Calculated results with some random noise added

We ran approximate HSE06 on a single F interstitial and the C_O substitutional defect on neighbouring sites in m-ZrO2 (remark: C_O–F_i(+2) can rearrange into a lower defect; C_O–F_i can rearrange into a lower defect; F_i can rearrange into a lower defect) and found that its fixed-charge binding energy (q = +2) is 1.79 eV.
We ran approximate HSE06 on a nearest-neighbor pair of a Hf vacancy and Ti in place of one Hf atom in ferroelectric orthorhombic HfO2 (remark: Ti_Hf–v_Hf(-4) may not be converged; Ti_Hf–v_Hf can rearrange into a lower defect) and found that its position of the -2/-4 level above the VBM is 2.13 eV.
When the nearest-neighbour configuration of Al on the Si sublattice and an interstitial H atom in β-Si3N4 (space group P63/m) is calculated with approximate HSE06, the transition level above valence band (0/-2) is 3.92 eV.
When a complex of F at a site normally held by C and substitutional Ge on the Si site at nearest-neighbour separation in 4H-SiC is calculated with approximate HSE06, the binding energy (positive if they attract) (between neutral defects) is 0.29 eV.
We ran approximate r2SCAN on the Zr_Ga-V_Ga pair in the -2 charge state in GaN (space group P63mc) (wurtzite) and found that its migration barrier (in all three dimensions) is 2.35 eV.
We ran approximate HSE06 on Al on Zn's site next to interstitial H in wurtzite ZnO (space group P63mc) and found that its stabilization energy of the pair in Al_Zn(+1) + H_i(+1) → Al_Zn–H_i(+2) is -0.63 eV.
When N on O's site next to a vacancy of Sc in cubic Sc2O3 (space group Ia-3) is calculated with approximate HSE06, the energy lowering upon pairing, N_O(+2) + v_Sc(0) → N_O–v_Sc(+2) is 5.27 eV.
We ran approximate HSE06 on interstitial O and S substituting for O side by side in α-quartz SiO2 (space group P3221) and found that its 0/-2 charge-state transition energy above the VBM is 5.5 eV.
We ran approximate HSE06 on Mg on Hf's site next to Y on Hf's site in Hf0.5Zr0.5O2 in hafnia's polar orthorhombic form, with Hf and Zr in alternate (001) planes (remark: Mg_Hf–Y_Hf can rearrange into a lower defect; the host may rearrange around Mg_Hf(0)) and found that its neutral-state association energy is 1.37 eV.
We ran approximate HSE06 on the 1NN complex of P occupying one Te site with Ag substituting for Cd in zinc-blende CdTe (remark: the host may rearrange around P_Te(+1)) and found that its energy gain upon Ag_Cd(0) + P_Te(+1) + h⁺ → Ag_Cd–P_Te(+2) is 1.22 eV.
We ran approximate HSE06 on substitutional magnesium on the aluminum sublattice paired with silicon on the aluminum site in α-Al2O3 and found that its binding energy of the neutral pair is 7.53 eV.
When interstitial H in zinc-blende BN is calculated with approximate HSE06, the transition level above valence band (+1/0) is 3.98 eV.